Neural-network predictions for possibly hypothetical materials (not calculations).

Crystal	Symmetry	Method	Remark	Result
crystalline Mo$_3$AlC$_4$ on an a-SiO$_2$ substrate	-	ML-DFT-r2SCAN	a learned potential made the glass	work per unit area to separate the interface without relaxation 0.86 J/m2
RbMgBiO$_4$·6H$_2$O	Pmn2$_1$	ML-DFT-HSE06	-	ε$_∞$ 2.61
amorphous As24Sb40Te22Se14	-	ML-r2SCAN+rVV10	a learned potential made the glass	Young's modulus 24.5 GPa
Ni$_5$CuGa$_4$	P4/mmm	ML-DFT-r2SCAN	-	estimated E$_g$ 0.00 eV